Estimates, from a fitted model

ML-estimated Debye temperature [K]
PtSb<sub>0.41</sub>Sn<sub>1.59</sub> 210
La6Co4Ge2S17 290
Fm-3m As0.04P0.96 320
Fm-3m SrSnIr2 200
SrCu2As1.87Sb0.13 250
Mg<sub>2</sub>Sm<sub>4</sub>As<sub>5</sub> 290
Zr<sub>2</sub>As 320
Sn<sub>3</sub>Cd<sub>3</sub>P<sub>6</sub>N<sub>16</sub> 510
I4mm Sc<sub>0.75</sub>Zr<sub>0.25</sub>PtSb<sub>3</sub> 230
SmFe8.31Ga3.69 370
Al2Nb 530
LaBSSeO 210
LuOSi 410
Ru<sub>3</sub>Ga<sub>2</sub>La 300
V<sub>0.91</sub>Ta<sub>0.09</sub> 340
Ta0.92Zr0.08 250